Calculated results with some random noise added

crystal	symmetry	case	functional	remark	result
GaAs	-	Ga-site Ge with an adjacent Ga vacancy carrying total charge -2, zinc-blende	approximate HSE06	-	diffusion barrier (in all three dimensions) 2.5 eV
HfO2	P21/c	Mn migration by the interstitial mechanism, monoclinic, charge +3, unpaired electrons: 4	approximate HSE06	-	migration barrier (within the (1 0 0) plane) 2.84 eV
zinc-blende ZnS	-	+1 state of the interstitial Na atom	approximate r2SCAN	-	migration barrier (in all three dimensions) 1.24 eV
SiC	P63mc	B migration by the interstitial mechanism, 4H, charge +3	approximate r2SCAN	-	migration barrier (within the (0 0 1) plane) 1.18 eV
TiO2	I41/amd	Mg in interstitial configuration with charge +2, anatase	approximate HSE06	-	energy barrier for diffusion (excluding formation) (in all three dimensions) 0.21 eV
Sc2O3	Ia-3	migration of interstitial chromium, bixbyite, charge +3, unpaired electrons: 3	approximate HSE06	r2SCAN's barrier changed by -0.40 eV from the smaller supercell to the larger, so it may not be converged in the cell's size	hopping barrier for long-range diffusion (in all three dimensions) 2.25 eV
bixbyite Y2O3	-	La_Y bound to a nearest-neighbour Y vacancy in the -3 charge state	approximate HSE06	-	migration barrier (in all three dimensions) 2.9 eV
SiGe	F-43m	Pd on interstitial sites, q = 0, ordered zinc-blende	approximate HSE06	-	migration barrier (in all three dimensions) 0 eV
garnet Y3Al5O12	-	+4 state of diffusing Ge interstitials	approximate r2SCAN	r2SCAN's barrier changed by -0.59 eV from the smaller supercell to the larger, so it may not be converged in the cell's size; In r2SCAN a form with the displaced host atom further from the guest, or the host further rearranged, lies up to 0.6 eV below the lowest compact form	energy barrier for diffusion (excluding formation) (in all three dimensions) 1.38 eV
silicon	-	+1 state of diffusing Au interstitials	approximate r2SCAN	-	long-range migration barrier (in all three dimensions) 0.01 eV
SnO2	P42/mnm	Ti migration by the vacancy mechanism, rutile, on Sn's site, paired with a vacancy of Sn, charge -4	approximate r2SCAN	-	kinetic barrier to long-range diffusion (along [0 0 1]) 3.34 eV
ZrN	Fm-3m	C_N + V_N complex, rock-salt	approximate r2SCAN	-	diffusion barrier (in all three dimensions) 4.74 eV
WS2	-	Ge atom at an interstitial site with charge +2, bulk 2H	approximate HSE06	r2SCAN's barrier changed by -0.18 eV from the smaller supercell to the larger, so it may not be converged in the cell's size	energy barrier for diffusion (excluding formation) (within the (0 0 1) plane) 0.98 eV
YF3	Pnma	diffusing Mg interstitials with charge +2, orthorhombic	approximate r2SCAN	-	kinetic barrier to long-range diffusion (along [0 1 0]) 1.81 eV
ZnO	P63mc	mobile interstitial Zr in the +4 charge state, wurtzite	approximate r2SCAN	In r2SCAN another form that isn't compact lies up to 0.4 eV below the one that the barrier counts from	energy barrier for diffusion (excluding formation) (within the (0 0 1) plane) 1.35 eV
CoSi2	Fm-3m	Ta on the Co site paired with a Co vacancy, fluorite-type	approximate r2SCAN	-	migration energy (in all three dimensions) 2.5 eV
Cu2O	-	+1 state of interstitially diffusing P, cuprite	approximate r2SCAN	At the highest saddle the closed shell isn't the lowest electronic state	migration barrier (in all three dimensions) 1.66 eV
wurtzite GaN	-	interstitial Mn atoms in the +2 charge state, unpaired electrons: 5	approximate r2SCAN	-	diffusion barrier (within the (0 0 1) plane) 1.47 eV
BeO	P63mc	Ti migration by the interstitial mechanism, wurtzite, charge +4	approximate r2SCAN	In r2SCAN another form that isn't compact lies up to 0.1 eV below the one that the barrier counts from	migration barrier (within the (0 0 1) plane) 2 eV
AlAs	-	H in interstitial configuration with charge -1, zinc-blende	approximate r2SCAN	-	diffusion barrier (in all three dimensions) 1.6 eV
Ge	Fd-3m	K migration by the interstitial mechanism, diamond-cubic, charge +1	approximate HSE06	-	hopping barrier for long-range diffusion (in all three dimensions) 0.94 eV
MgO	-	F atom at an interstitial site carrying total charge +1, rock-salt	approximate r2SCAN	At the highest saddle the closed shell isn't the lowest electronic state	migration barrier (in all three dimensions) 2.86 eV
Hf0.5Zr0.5O2 in hafnia's polar orthorhombic form, with Hf and Zr in alternate (001) planes	-	diffusing Au interstitials with charge +3	approximate r2SCAN	r2SCAN's barrier changed by +0.33 eV from the smaller supercell to the larger, so it may not be converged in the cell's size	migration barrier (along [1 0 0]) 1.5 eV
α-Al2O3	-	substitutional Cl on the O sublattice diffusing with a O vacancy carrying total charge +1	approximate r2SCAN	At the highest saddle the closed shell isn't the lowest electronic state	migration barrier (within the (0 0 1) plane) 4.82 eV
litharge-type SnO	-	interstitially diffusing Sb [+1]	approximate HSE06	-	hopping barrier for long-range diffusion (within the (0 0 1) plane) 0.43 eV